orthorhombic Cu1 O2 Ta3 Te18 Ti3 V6 [Pnnm] (T/K = 300) was studied in ML-r2SCAN+U, where its median phonon group velocity (heat-carrying modes) equals 1.85 km/s.
rhombohedral La2 O6 Pb1 Sr1 [R3] (T/K = 300) was studied in ML-r2SCAN, where its median phonon group velocity (heat-carrying modes) equals 2.40 km/s.
Within ML-r2SCAN, rhombohedral Ag1 F12 Fr4 Ga2 Li1 [R$\bar{3}$m] (T/K = 300) is found to have a median phonon group velocity (heat-carrying modes) of 1.45 km/s.
Within ML-r2SCAN+U, tetragonal Mg1 O4 P1 [P4mm] (T/K = 300) is found to have a median phonon group velocity (heat-carrying modes) of 3.66 km/s.
Within ML-r2SCAN+rVV10, triclinic Al1 Cs2 S4 Sc1 [P1] (T/K = 300) is found to have a median phonon group velocity (heat-carrying modes) of 1.71 km/s.
hexagonal N1 Na1 Sr1 [P6$_{3}$mc] (T/K = 300) was studied in ML-r2SCAN+rVV10, where its median phonon group velocity (heat-carrying modes) equals 2.86 km/s.
Within ML-r2SCAN, MgSnAsN [Cmc21] (at 300 K) is found to have a median phonon group velocity (heat-carrying modes) of 2.57 km/s.
Within ML-r2SCAN, CuRuSeO6 [Pmm2] (at 300 K) is found to have a median phonon group velocity (heat-carrying modes) of 3.23 km/s.
Cs3CeF6 [Fm-3m] (at 300 K) was studied in ML-r2SCAN+U, where its median phonon group velocity (heat-carrying modes) equals 1.71 km/s.
tetragonal Ge1 In2 Te1 [I$\bar{4}$2d] (T/K = 300) was studied in ML-r2SCAN+rVV10, where its median phonon group velocity (heat-carrying modes) equals 1.74 km/s.
Within ML-r2SCAN+rVV10, hexagonal Al3 Br3 Ge1 Se3 [P6$_{3}$/m] (T/K = 300) is found to have a median phonon group velocity (heat-carrying modes) of 1.52 km/s.
Within ML-r2SCAN, Hg5Te4S [C2] (at 300 K) is found to have a median phonon group velocity (heat-carrying modes) of 1.113 km/s.
Within ML-r2SCAN, monoclinic Cu1 F5 Li1 [C2/c] (T/K = 300) is found to have a median phonon group velocity (heat-carrying modes) of 2.64 km/s.
orthorhombic C$_{2}$H$_{6}$N$_{4}$O$_{4}$VRb [Fdd2] (T/K = 300) was studied in ML-r2SCAN+rVV10, where its median phonon group velocity (heat-carrying modes) equals 1.86 km/s.
Within ML-r2SCAN, triclinic B2 Ba1 Ge1 S6 [P1] (T/K = 300) is found to have a median phonon group velocity (heat-carrying modes) of 2.54 km/s.
Within ML-r2SCAN, KLiSmTaO5 [P4/nmm] (at 300 K) is found to have a median phonon group velocity (heat-carrying modes) of 2.46 km/s.
Within ML-r2SCAN, rhombohedral Ag1 O2 Sc1 [R$\bar{3}$m] (T/K = 300) is found to have a median phonon group velocity (heat-carrying modes) of 4.02 km/s.
Within ML-r2SCAN+rVV10, orthorhombic Cs1 Pb1 S1 Se2 [Pbca] (T/K = 300) is found to have a median phonon group velocity (heat-carrying modes) of 1.198 km/s.
tetragonal Ag8 As1 Cu4 P3 S16 [P$\bar{4}$2$_{1}$m] (T/K = 300) was studied in ML-r2SCAN, where its median phonon group velocity (heat-carrying modes) equals 1.54 km/s.
trigonal Ir1 O6 Si1 Sr1 [P312] (T/K = 300) was studied in ML-r2SCAN, where its median phonon group velocity (heat-carrying modes) equals 2.86 km/s.
rhombohedral Cs1 O2 Tm1 [R$\bar{3}$m] (T/K = 300) was studied in ML-r2SCAN, where its median phonon group velocity (heat-carrying modes) equals 2.28 km/s.
monoclinic Mg3 O1 S2 [Cc] (T/K = 300) was studied in ML-r2SCAN, where its median phonon group velocity (heat-carrying modes) equals 3.54 km/s.
Within ML-r2SCAN, cubic Ba1 F6 Hf1 [Fm$\bar{3}$m] (T/K = 300) is found to have a median phonon group velocity (heat-carrying modes) of 2.44 km/s.
tetragonal As2 Fe2 Pt2 S5 [I$\bar{4}$2m] (T/K = 300) was studied in ML-r2SCAN, where its median phonon group velocity (heat-carrying modes) equals 2.55 km/s.
Within ML-r2SCAN+U, triclinic As1 Ni1 O7 Sb1 Zn1 [P$\bar{1}$] (T/K = 300) is found to have a median phonon group velocity (heat-carrying modes) of 3.40 km/s.
orthorhombic As1 Sb1 [C222$_{1}$] (T/K = 300) was studied in ML-r2SCAN, where its median phonon group velocity (heat-carrying modes) equals 1.58 km/s.
monoclinic Cl1 Mo1 O4 Tb1 [C2/m] (T/K = 300) was studied in ML-r2SCAN, where its median phonon group velocity (heat-carrying modes) equals 2.55 km/s.
Within ML-r2SCAN, triclinic Al4 Ca1 F2 O6 [P$\bar{1}$] (T/K = 300) is found to have a median phonon group velocity (heat-carrying modes) of 4.06 km/s.
Within ML-r2SCAN, orthorhombic Bi1 Mo2 O12 Sb3 [Pca2$_{1}$] (T/K = 300) is found to have a median phonon group velocity (heat-carrying modes) of 1.77 km/s.
Within ML-r2SCAN+rVV10, tetragonal Ca2 Cd1 Cu1 Se4 [I$\bar{4}$2m] (T/K = 300) is found to have a median phonon group velocity (heat-carrying modes) of 1.72 km/s.
monoclinic O4 Sc1 Ta1 [P2/c] (T/K = 300) was studied in ML-r2SCAN, where its median phonon group velocity (heat-carrying modes) equals 3.00 km/s.
Within ML-r2SCAN+rVV10, orthorhombic Ba5 In4 Sb6 [Pmmn] (T/K = 300) is found to have a median phonon group velocity (heat-carrying modes) of 1.60 km/s.